Rough figures, taken from calculations and perturbed at random

According to approximate HSE06, substitutional Sr on the Hf sublattice beside Si on the Hf site in polar orthorhombic HfO2 has a pair binding energy for a Fermi level at mid-gap of 0.78 eV. According to approximate HSE06, substitutional Hf on the Ge site next to an empty O lattice site in alpha-quartz GeO2 (P3121) has a binding energy (Fermi level at mid-gap) of 0.75 eV. According to approximate HSE06, a vacancy on the Y site beside N substituting for O in bixbyite Y2O3 has a binding energy for N_O(+2) + v_Y(-1) → N_O–v_Y(+1) of 5.4 eV. According to approximate HSE06, the nearest-neighbour pair of the V_N defect and the B-on-N substitution in h-BN (P63/mmc) has a E_B (neutral) of 2.3 eV. According to approximate HSE06, a nearest-neighbor pair of phosphorus substituting for indium and beryllium in place of one indium atom in zinc-blende InP has a pair binding energy for a Fermi level at mid-gap of 0.53 eV. According to approximate HSE06, a complex of Al on the Zn site and a V_Ga vacancy in InGaZnO4 (P2/m) (an ordered alloy) (remark: Al_Zn–v_Ga(-2) can rearrange into a lower defect; Al_Zn–v_Ga can rearrange into a lower defect; v_Ga can rearrange into a lower defect) has a binding energy of the complex formed via Al_Zn(+1) + v_Ga(-3) → Al_Zn–v_Ga(-2) of 1.4 eV. At the approximate HSE06 level, the C_O-Cl_O pair in β-Ga2O3 shows a neutral binding energy of 0.98 eV. At the approximate HSE06 level, one Sr atom in place of a host Zr atom with substitutional Mg on the Zr site as its nearest neighbour in monoclinic ZrO2 (remark: the host may rearrange around Mg_Zr–Sr_Zr(0); the host may rearrange around Sr_Zr(0)) shows a complex binding energy for total charge 0 of 0.83 eV. At the approximate HSE06 level, a phosphorus atom occupying a silicon site beside arsenic in place of one silicon atom in silicon shows a neutral-state association energy of 0.79 eV. At the approximate HSE06 level, Ge occupying one Si site and one F atom in an interstitial position on neighbouring sites in α-quartz SiO2 (remark: Ge_Si–F_i(+1) can rearrange into a lower defect; Ge_Si–F_i can rearrange into a lower defect; F_i(+1) can rearrange into a lower defect; F_i can rearrange into a lower defect) shows a binding energy of the +1 complex of 0.33 eV. According to approximate HSE06, the nearest-neighbour pair of Sn on the Ga sublattice and Si substituting for Ga in wurtzite GaN has a binding energy for all-neutral constituents of -0.31 eV. At the approximate HSE06 level, Zn substituting for Al next to substitutional Hf on the Al site in α-Al2O3 (R-3c) (remark: Hf_Al–Zn_Al(-2) is lower with its parts further apart; some electrons of Hf_Al(-2) may be the host's own) shows a binding energy (Fermi level at the conduction band's bottom) of -0.05 eV. According to approximate HSE06, a complex of N on the As site and interstitial H in zinc-blende GaAs has a defect-pair binding energy for N_As(0) + H_i(+1) → N_As–H_i(+1) of 1.1 eV. At the approximate HSE06 level, C substituting for N as a nearest neighbour of an extra H atom between lattice sites in orthorhombic Si2N2O (remark: C_N–H_i(-2) is lower with its parts further apart) shows a binding energy (positive if they attract) (C_N(-1) + H_i(-1) → C_N–H_i(-2)) of -0.35 eV. At the approximate HSE06 level, Si on Sb's site next to a vacancy of Ga in zinc-blende GaSb (remark: Si_Sb–v_Ga can rearrange into a lower defect) shows an energy released by the reaction Si_Sb(-1) + v_Ga(-1) + h⁺ → Si_Sb–v_Ga(-1) of -0.16 eV. At the approximate HSE06 level, one Y atom in place of a host Ca atom next to the Y-on-Ca substitution in fluorite CaF2 (remark: the host may rearrange around Y_Ca–Y_Ca(0); the host may rearrange around Y_Ca(-1)) shows a binding energy for Y_Ca(-1) + Y_Ca(+1) → Y_Ca–Y_Ca(0) of 1.45 eV. At the approximate HSE06 level, a complex of substitutional copper on the zinc sublattice and a S_O substitution in wurtzite ZnO (remark: Cu_Zn–S_O can rearrange into a lower defect) shows an association energy for Cu_Zn(+1) + S_O(0) + h⁺ → Cu_Zn–S_O(+2) of 1.01 eV. At the approximate HSE06 level, substitutional nitrogen on the oxygen sublattice beside germanium on the lanthanum site in hexagonal La2O3 (P-3m1) (remark: Ge_La–N_O(+8) may not be converged; the host may rearrange around N_O(+7); N_O(+7) may not be converged) shows a binding energy for Ge_La(+1) + N_O(+7) → Ge_La–N_O(+8) of 0.56 eV. At the approximate HSE06 level, F occupying one O site with a vacant Ti site as its nearest neighbour in anatase TiO2 (remark: the host may rearrange around F_O–v_Ti(+2); the host may rearrange around v_Ti(0)) shows a binding energy (positive if they attract) (F_O(+1) + v_Ti(0) + h⁺ → F_O–v_Ti(+2)) of 0.53 eV. At the approximate HSE06 level, Al substituting for Hf and the Ga_Hf substitutional defect on neighbouring sites in HfZrO4 (Pc) (an ordered alloy) shows a complex binding energy with E_F at mid-gap of 0.3 eV. At the approximate HSE06 level, the Ga vacancy next to a missing P atom in zinc-blende GaP (remark: the host may rearrange around v_Ga–v_P(-4); v_Ga can rearrange into a lower defect; v_P(-3) can rearrange into a lower defect; v_P can rearrange into a lower defect; a lower state of v_P(-3) may be missing) shows a binding energy (positive if they attract) (Fermi level at the conduction band's bottom) of 0.21 eV. At the approximate HSE06 level, the 1NN complex of the Na-on-Zn substitution with one Ag atom in place of a host Zn atom in zinc-blende ZnS (F-43m) shows a pair binding energy (Ag_Zn(+1) + Na_Zn(-1) → Ag_Zn–Na_Zn(0)) of 1.27 eV. According to approximate HSE06, As on Te's site next to As on Te's site in zinc-blende CdTe (remark: a lower state of As_Te–As_Te(+1) may be missing; the host may rearrange around As_Te(+1)) has a binding energy associated with As_Te(0) + As_Te(+1) → As_Te–As_Te(+1) of 0.68 eV. According to approximate HSE06, the C_O-V_O pair in bixbyite In2O3 has a binding energy (positive if they attract) (C_O(+2) + v_O(+1) + 3 e⁻ → C_O–v_O(0)) of 1.63 eV.